Learned estimates of DFT results for known or invented materials (not simulated directly)

junction between NaTa$_{0.25}$Sb$_{0.75}$O$_3$ and AgNbO$_3$, strained to SrZr$_{0.25}$Hf$_{0.75}$O$_3$ (001) / an ML model of a dielectric-dependent hybrid + spin-orbit coupling (remark: this method failed a lab check) / barrier height for electrons going from NaTa$_{0.25}$Sb$_{0.75}$O$_3$ to AgNbO$_3$ -0.02 eV
Ta$_3$Al$_2$O (space group P4$_1$32, No. 213), (211) face / ML-DFT-r2SCAN / surface energy per unit area 2.13 J m-2
Sb$_3$Au gate electrode on a-HfSiO$_4$ / ML-DFT-r2SCAN (remark: a learned potential made the glass; this method failed a lab check) / WF_eff 4.65 eV
Sc$_7$Sn$_3$BiO$_{18}$ (space group Pna2$_1$, No. 33), at a temperature of 300 K / ML-DFT-r2SCAN / κ$_{lat}$ without phonon-isotope scattering 3.00 W/(m K)
SrSc2S4 (space group Pnma) / ML-r2SCAN+rVV10 / predicted bandgap energy 1.71 eV
Y$_2$AgB$_5$TeO$_{10}$ (space group P$\bar{1}$, No. 2), (011) face / ML-DFT-r2SCAN / ionization potential (IP) 5.71 eV
junction between In$_{0.25}$Ga$_{0.75}$As$_{0.25}$Sb$_{0.75}$ and ZnMgTe (Zn fraction 0.9375), strained to GaSb (001) / ML-HSE06 + spin-orbit coupling (remark: this method failed a lab check) / barrier height for holes going from In$_{0.25}$Ga$_{0.75}$As$_{0.25}$Sb$_{0.75}$ to Zn$_{0.9375}$Mg$_{0.0625}$Te 0.68 eV
KBiSn$_2$O$_2$F$_8$ (space group C2, No. 5) / ML-r2SCANh / high-frequency dielectric constant ε$_∞$ 2.52